Properties predicted by machine learning:

We ran ML-r²SCAN on Ti3Ag in Cmmm, #65 and found that its universal anisotropy index (5G_V/G_R + K_V/K_R − 6) is 1.53.